Zn (10-10) contact to monolayer HfSe2 by ML-r2SCAN+rVV10 -> ideal work of separation (unrelaxed) 0.43 J/m^2
Ir (100) contact to monolayer Bi2Te3 by ML-r2SCAN+rVV10 -> ideal work of separation (unrelaxed) 2.86 J/m^2
PdBi2 contact to monolayer ZrNCl by ML-r2SCAN+rVV10 -> ideal work of separation (unrelaxed) 0.29 J/m^2
Ta (110) contact to monolayer GaSe by ML-r2SCAN+rVV10 -> ideal work of separation (unrelaxed) 4.20 J/m^2
Cu3Au (111) contact to monolayer WSSe (Se side down) by ML-r2SCAN+rVV10 -> ideal work of separation (unrelaxed) 0.65 J/m^2
Al (110) contact to monolayer PdSe2 by ML-r2SCAN+rVV10 -> ideal work of separation (unrelaxed) 1.99 J/m^2
NbSe2 contact to monolayer GaTe by ML-r2SCAN+rVV10 -> ideal work of separation (unrelaxed) 0.26 J/m^2
VS2 contact to monolayer GeS by ML-r2SCAN+rVV10 -> ideal work of separation (unrelaxed) 0.35 J/m^2